Estimates from a network trained on simulations for known or invented materials (not calculations).

Calculations on the (22-43) surface of β-berlinite (aluminum phosphate) (from the bulk band edges) with ML-r2SCAN meta-GGA yield an ionization potential (IP) of 8.7 eV.
Calculations on the yttrium(III) telluride (20-1) surface [P2_1/m, #11] (from the bulk band edges) with ML-r2SCAN meta-GGA yield an ionization potential (IP) of 5.5 eV.
With ML-HSE06 hybrid DFT, we obtain for the KAsP2O7 (1-11) surface [P-1, #2] (from the bulk band edges) an ionization potential (IP) of 8.3 eV.
With ML-r2SCAN+rVV10, we obtain for the CsGaSi3P4 (001) surface [P2_1/m, #11] (from the bulk band edges) an ionization potential (IP) of 2.0 eV.
Calculations on the Mg2Fe2Sb5O16 (010) surface [Cc, #9] (from the bulk band edges) with ML-HSE06 hybrid DFT yield an ionization potential (IP) of 5.8 eV.
With ML-HSE06 hybrid DFT, we obtain for the (10-11) surface of SrAgP [P63/mmc] (from the bulk band edges) an ionization potential (IP) of 2.3 eV.
With ML-HSE06 hybrid DFT, we obtain for the AgIn2AsTe2 (001) surface [I-4m2, #119] (from the bulk band edges) an ionization potential (IP) of 5.1 eV.
Calculations on the MgMnO3 ilmenite (01-12) surface (from the bulk band edges) with ML-r2SCAN+U yield an ionization potential (IP) of 6.8 eV.
Calculations on the (100) surface of Cs3(HCrO4)(CrO4) [P2_1/m, #11] (from the bulk band edges) with ML-HSE06 hybrid DFT yield an ionization potential (IP) of 6.8 eV.
Calculations on the (10-10) surface of CaAl2SiN4 [P3121] (from the bulk band edges) with ML-r2SCAN meta-GGA yield an ionization potential (IP) of 5.1 eV.
Calculations on the (11-20) surface of magnesium cadmium sulfide MgCd4S5 [P3m1, #156] (from the bulk band edges) with ML-HSE06 hybrid DFT yield an ionization potential (IP) of 6.6 eV.
Calculations on the (001) surface of copper magnesium manganese oxide CuMgMn3O8 [C2/m, #12] (from the bulk band edges) with ML-r2SCAN+U yield an ionization potential (IP) of 6.0 eV.
Calculations on the Ca3NiP2W2O15 (021) surface [P1, #1] (from the bulk band edges) with ML-r2SCAN+U yield an ionization potential (IP) of 7.5 eV.
Calculations on the (10-14) surface of strontium calcium sulfide SrCaS2 [R-3m, #166] (from the bulk band edges) with ML-HSE06 hybrid DFT yield an ionization potential (IP) of 5.2 eV.
With ML-HSE06 hybrid DFT, we obtain for the MgIn2(BO3)2 (1-11) surface [P-1, #2] (from the bulk band edges) an ionization potential (IP) of 6.6 eV.
With ML-HSE06 hybrid DFT, we obtain for the (100) surface of potassium sodium calcium antimonide K7NaCa8Sb8 [I-4, #82] (from the bulk band edges) an ionization potential (IP) of 3.4 eV.